# Approximate values from a learned model for real and hypothetical materials

We ran ML-DFT (r2SCAN) on Al6CrRu5 (Immm) and found that its plasma frequency is 4.19 eV. We ran ML-DFT (r2SCAN) on YMg<sub>8</sub>Ni<sub>4</sub> (I4/mmm) and found that its plasma frequency is 4.07 eV. We ran ML-DFT (r2SCAN) on YHoSc<sub>2</sub>BeRh<sub>4</sub> (C2/m) and found that its plasma frequency is 3.66 eV. When Mn<sub>5</sub>Fe<sub>9</sub>RuPt<sub>3</sub> (Pc) is calculated with ML-DFT (r2SCAN), the plasma frequency is 2.93 eV. When LaAm<sub>8</sub>GaN<sub>10</sub> (I4/m) is calculated with ML-DFT (r2SCAN), the plasma frequency is 1.56 eV. We ran ML-DFT (r2SCAN) on SiIr<sub>6</sub>PdPt (Pnma) and found that its plasma frequency is 3.75 eV. When LuOsPd (Imma) is calculated with ML-DFT (r2SCAN), the plasma frequency is 4.11 eV. When AgNi<sub>6</sub>Rh<sub>5</sub> (Immm) is calculated with ML-DFT (r2SCAN), the plasma frequency is 4.99 eV. When SrCuGa<sub>2</sub> (Cmcm) is calculated with ML-DFT (r2SCAN), the plasma frequency is 4.75 eV. We ran ML-DFT (r2SCAN) on La8Rh7 (P-3m1) and found that its plasma frequency is 2.89 eV. When Sr3Si6Rh8Pb4 (R-3m) is calculated with ML-DFT (r2SCAN), the plasma frequency is 2.88 eV. When Ce<sub>2</sub>Zr<sub>3</sub>Ni<sub>6</sub>Te<sub>4</sub>Se<sub>5</sub> (Cmm2) is calculated with ML-DFT (r2SCAN), the plasma frequency is 0.72 eV.